Surrogate-model predictions for possibly hypothetical materials

formula, space group, functional, result
orthorhombic yttrium palladium indium germanide YPdIn2Ge, "Imm2, orthorhombic", ML-r²SCAN, lowest plasmon 13.1 eV
orthorhombic hafnium titanium carbide HfTi3C4, "Cmmm, orthorhombic", ML-r²SCAN, highest plasma frequency 3.81 eV